Estimates, from a fitted model

We take the ML-estimated stiffness coefficient C11 of CsCeO2 to be 143 GPa.

We note that Li2SbRuPt has an ML-estimated elastic stiffness c_11 of 165 gigapascals.